tetragonal MgF2(100)/cubic La2O3(110) junction by ML-r2SCAN+rVV10 (remark: this method failed a lab check) → work of separation per unit area 0.77 J m⁻²
glassy Sn0.64La0.36O1.687N0.089 by ML-r2SCAN+rVV10 (remark: a learned potential made the glass) → mass density 6.41 g cm⁻³
Pd2Al [#62], (101) surface plane by ML-r²SCAN → E_vac − EF 4.65 eV
glassy 77Al2O3-14.2SiO2-8.8HfO2 (mol%) by ML-r2SCAN+rVV10 (remark: a learned potential made the glass) → Young's modulus 154 GPa
Nd3Fe2CrO9 [#164] by ML-r2SCAN+U → average electron effective mass 6.0 m0
amorphous Cu73La21Ti6 oxide by ML-r2SCAN+rVV10 (remark: a learned potential made the glass) → mass density 5.82 g cm⁻³
CaHgP2O7 [#2] by ML-HSE06 → estimated energy band gap 3.96 eV
Mg4Ti3Ge3O16 [#12] by ML-r²SCAN → average electron effective mass 1.94 m0
ScGe3N5 [I4/m], N on Ge's site by ML-DD-RSH-CAM (remark: further charges may be stable) → transition level ε(0/−) measured from the VBM 2.80 eV
BiSb7Te12 [#12], point defect N_Te by ML-HSE06 (remark: further charges may be stable) → transition level ε(0/−) measured from the VBM 0.00 eV
MoSi2 contact on N-terminated diamond(001) by ML-r²SCAN → areal energy density of the interface 3.78 J m⁻²
amorphous Ag87Al7Ga6 oxide by ML-r²SCAN (remark: a learned potential made the glass) → dielectric constant κ (static) 16.6
Ba3PoS2 [#225] by ML-r²SCAN → average electron effective mass 0.42 m0
Au6AlS2 [#187] by ML-r²SCAN → bulk elastic modulus 104 GPa
La3In2FeNiAu4 [R-3m] by ML-r²SCAN → estimated energy band gap 0.00 eV
Hf12Nb9Ge4W3 [#6], (001) surface plane by ML-r²SCAN → surface energy σ 2.11 J m⁻²